Surrogate-model predictions

According to surrogate HSE06, the Te_O-V_O complex in HfZrO4 (Pc) (an ordered alloy) has a binding energy (positive if they attract) (Te_O(-2) + v_O(-2) → Te_O–v_O(-4)) of 1.06 eV. According to ML-estimated HSE06, the B_Hf-V_Hf complex in polar orthorhombic HfO2 (Pca21) has an energy lowering upon pairing, B_Hf(-1) + v_Hf(-4) → B_Hf–v_Hf(-5) of 0.34 eV.